# Surrogate-model predictions for real and hypothetical materials (not calculations)

amorphous SiO$_{2}$/HfO$_{2}$ gate stack with 75% Dy–25% Tc oxide dipole layer
functional: ML-r2SCAN
remark: a learned potential made the glass; this method failed a lab check; the HfO2 is largely crystalline
threshold voltage shift: -0.334 V

amorphous SiO2/HfO2 with an oxide layer of 50% In and 50% Sc
functional: ML-r2SCAN
remark: a learned potential made the glass; this method failed a lab check; the HfO2 is largely crystalline
threshold voltage shift: -0.121 V

amorphous SiO$_{2}$/HfO$_{2}$ gate stack with 75% Gd–25% Ca oxide dipole layer
functional: ML-r2SCAN
remark: a learned potential made the glass; this method failed a lab check; the HfO2 is largely crystalline
threshold voltage shift: -0.592 V

amorphous SiO2/HfO2 with an oxide layer of 75% Ce and 25% Sn
functional: ML-r2SCAN
remark: a learned potential made the glass; this method failed a lab check; the HfO2 is largely crystalline
threshold voltage shift: -0.416 V

amorphous SiO2/HfO2 with an oxide layer of Rb
functional: ML-r2SCAN
remark: a learned potential made the glass; this method failed a lab check; the HfO2 is largely crystalline
threshold voltage shift: -2.192 V

amorphous SiO2/HfO2 with an oxide layer of 75% Al and 25% Cs
functional: ML-r2SCAN
remark: a learned potential made the glass; this method failed a lab check; the HfO2 is largely crystalline
threshold voltage shift: -0.529 V

amorphous SiO2/HfO2 with an oxide layer of 75% Dy and 25% Bi
functional: ML-r2SCAN
remark: a learned potential made the glass; this method failed a lab check; the HfO2 is largely crystalline
threshold voltage shift: -0.522 V

amorphous SiO$_{2}$/HfO$_{2}$ gate stack with 75% Ca–25% Ta oxide dipole layer
functional: ML-r2SCAN
remark: a learned potential made the glass; this method failed a lab check; the HfO2 is largely crystalline
threshold voltage shift: -0.703 V